Machine-learning estimates, not calculations

We ran ML-estimated r2SCAN+rVV10 on antiperovskite Ti3InN(111) deposited on hexagonal Re(0001) and found that its work of separation is 4.95 J/m².
We ran ML-estimated r2SCAN+rVV10 on Im-3m W(111) on Fm-3m ScSe(100) and found that its work of separation is 2.6 J/m².
When I4/mmm SrGa4(112) on R32 Ni3Se2(10-11) is calculated with ML-estimated r2SCAN+rVV10, the work of separation is 1.2 J/m².
We ran ML-estimated r2SCAN+rVV10 on hexagonal BaAg5(0001) deposited on hexagonal TaS2(0001) and found that its work of separation is 1.72 J/m².
We ran ML-estimated r2SCAN+rVV10 on Td-WTe2(001) deposited on δ-NbN(100) and found that its work of separation is 1.03 J/m².
When P-6m2 NbN(10-10) on Fm-3m K2SiF6(111) is calculated with ML-estimated r2SCAN+rVV10 (remark: this method failed a lab check: work of separation), the work of separation is 0.31 J/m².
We ran ML-estimated r2SCAN+rVV10 on Pnma SrNbO3(010) on R-3m LiPb(10-11) and found that its work of separation is 1.34 J/m².
When C49 ZrSi2(001) deposited on fcc Rh(100) is calculated with ML-estimated r2SCAN+rVV10, the work of separation is 5.14 J/m².
We ran ML-estimated r2SCAN+rVV10 on P6/mmm CoSn(20-21) on P63/mmc Lu(0001) and found that its work of separation is 3.2 J/m².
We ran ML-estimated r2SCAN+rVV10 on tetragonal Mo3B2(201) deposited on cubic Rb2Te(110) (remark: this method failed a lab check: work of separation) and found that its work of separation is 0.95 J/m².
We ran ML-estimated r2SCAN+rVV10 on MAX-phase Ti2GaN(0001) deposited on tetragonal RbAgO(101) (remark: this method failed a lab check: work of separation) and found that its work of separation is 2.99 J/m².
When cubic MgPd(111) deposited on cubic Fe3O4(111) is calculated with ML-estimated r2SCAN+rVV10, the work of separation is 2.11 J/m².